Learned estimates of DFT results for possibly hypothetical materials (not first-principles results):

Pnma BaCl2(001) on Pnma Sb2Se3(101); ML-r2SCAN+rVV10 with HSE06 band edges; Ev(BaCl2) - Ev(Sb2Se3): -1.61 eV
rhombohedral RbLaO2(0001) with a tetragonal LiOH(001) overlayer; ML-r2SCAN+rVV10 with HSE06 band edges; Ev(LiOH) - Ev(RbLaO2): -4.45 eV
monoclinic Cu2GeSe3(010) with a B3 AlSb(110) overlayer; ML-r2SCAN+rVV10 with HSE06 band edges; Ev(AlSb) - Ev(Cu2GeSe3): -0.12 eV
P63/mmc GaSe(0001) on P42/mnm SnO2(110), fit 2; ML-r2SCAN+rVV10 with HSE06 band edges; Ev(GaSe) - Ev(SnO2): 3.08 eV
tetragonal AlInP2(100) [zincblende (110)] with a monoclinic MgWO4(110) overlayer; ML-r2SCAN+rVV10 with HSE06 band edges; Ev(MgWO4) - Ev(AlInP2): -3.46 eV
tetragonal Ba3SiO5(001) with an orthorhombic FeSe2(101) overlayer, lattice match 2; ML-r2SCAN+rVV10 with HSE06 band edges; Ev(FeSe2) - Ev(Ba3SiO5): 0.51 eV
cuprite Cu2O(110) with a tetragonal ZnSnAs2(110) overlayer; ML-r2SCAN+rVV10 with HSE06 band edges; Ev(ZnSnAs2) - Ev(Cu2O): 0.53 eV
orthorhombic NiFe2O4(100) [spinel (110)] with a cubic InSb(110) overlayer; ML-r2SCAN+rVV10 with HSE06 band edges; Ev(InSb) - Ev(NiFe2O4): 1.44 eV
tetragonal Cu2CdGeSe4(001) with a NaCl-type NaI(100) overlayer; ML-r2SCAN+rVV10 with HSE06 band edges; Ev(NaI) - Ev(Cu2CdGeSe4): -1.43 eV
cubic HfO2(110) with a tetragonal NaMgAs(001) overlayer; ML-r2SCAN+rVV10 with HSE06 band edges; Ev(NaMgAs) - Ev(HfO2): 2.73 eV
orthorhombic CaZrO3(001) with an α-Li2O(111) overlayer, lattice match 2; ML-r2SCAN+rVV10 with HSE06 band edges; Ev(Li2O) - Ev(CaZrO3): 0.91 eV
rhombohedral GeSb2Te4(0001) with a monoclinic Cu2GeSe3(010) overlayer; ML-r2SCAN+rVV10 with HSE06 band edges; Ev(Cu2GeSe3) - Ev(GeSb2Te4): -0.26 eV
R3m CoScO3(11-20) on R-3c TeO3(10-11); ML-r2SCAN+rVV10 with HSE06 band edges; Ev(CoScO3) - Ev(TeO3): 1.54 eV
Pbca PdS2(001) on R-3m SrZrN2(10-14); ML-r2SCAN+rVV10 with HSE06 band edges; Ev(PdS2) - Ev(SrZrN2): -0.29 eV
cubic InP(110) with a cubic Cs2PbCl6(110) overlayer; ML-r2SCAN+rVV10 with HSE06 band edges; Ev(Cs2PbCl6) - Ev(InP): -1.89 eV
cubic LiBr(100) with a tetragonal AgTcO4(001) overlayer; ML-r2SCAN+rVV10 with HSE06 band edges; Ev(AgTcO4) - Ev(LiBr): -0.74 eV
cubic BeS(110) with a B1 LiH(100) overlayer; ML-r2SCAN+rVV10 with HSE06 band edges; Ev(LiH) - Ev(BeS): 0.69 eV
trigonal La2O2S(0001) with a tetragonal MgF2(110) overlayer; ML-r2SCAN+rVV10 with HSE06 band edges; Ev(MgF2) - Ev(La2O2S): -4.49 eV
cubic HfO2(110) with a monoclinic Ba2TiO4(10-1) overlayer, lattice match 3; ML-r2SCAN+rVV10 with HSE06 band edges; Ev(Ba2TiO4) - Ev(HfO2): -0.55 eV
R-3m KLaO2(10-14) on P-3m1 La2O2Se(01-11); ML-r2SCAN+rVV10 with HSE06 band edges; Ev(KLaO2) - Ev(La2O2Se): -1.14 eV
cubic KBr(110) with a trigonal CaI2(0001) overlayer; ML-r2SCAN+rVV10 with HSE06 band edges; Ev(CaI2) - Ev(KBr): -0.14 eV
tetragonal AgInS2(110) with a rhombohedral RbHoO2(10-14) overlayer; ML-r2SCAN+rVV10 with HSE06 band edges (remark: 4f levels left out); Ev(RbHoO2) - Ev(AgInS2): -0.57 eV
tetragonal GeO2(100) with a cubic AlP(111)A overlayer; ML-r2SCAN+rVV10 with HSE06 band edges; Ev(AlP) - Ev(GeO2): 2.68 eV
cubic CsBr(110) with a t-ZrO2(100) overlayer, lattice match 2; ML-r2SCAN+rVV10 with HSE06 band edges; Ev(ZrO2) - Ev(CsBr): -0.16 eV